Surrogate-model predictions

Q: What does ML-HSE06 give for substitutional B on the Hf site and an extra O atom between lattice sites side by side in HfZrO4 in Pc (an ordered alloy) (remark: shallow levels aren't counted)?
A: The transition level for -1/-3 relative to the VBM is 2.47 eV.

Task: estimate the ML-predicted HSE06 result for a C atom occupying an O site paired with Na replacing an Y atom in bixbyite Y2O3 (remark: shallow levels aren't counted).
Answer: -3/-4 charge-state transition energy above the VBM 4.91 eV